Calculated results with some random noise added

crystal; symmetry; case; method; remark; result
ordered Hf₀.₅Zr₀.₅O₂; Pc; La_Hf-Sc_Hf pair, alloy with ordered site occupancy; approximate HSE06; "the host may rearrange around La_Hf–Sc_Hf(+2); the host may rearrange around La_Hf–Sc_Hf(+1)"; transition level ε(+2/+1) measured from the VBM 0.32 eV
polar orthorhombic hafnium oxide; Pca2₁; Al_Hf-Si_Hf pair; approximate HSE06; -; transition level ε(-1/-3) measured from the VBM 4.89 eV